Estimates, from a fitted model

For each compound: ML-estimated formation enthalpy [eV/atom]; ML-estimated volume per atom [Å^3]
NpS2 = -1.84, 20.6
Sr4NpO5 = -3.09, 16.72
Ce2.8Th0.2Fe5O12 = -2.58, 12.51
ThSiSe4 = -1.28, 27.2
Ca3U3Cd2Hg2O16 = -2.62, 14.23
PuZn13 = -0.19, 15.76
SrPuO3 (strontium plutonate) = -3.45, 15.48
Zr3Np = -0.07, 22.9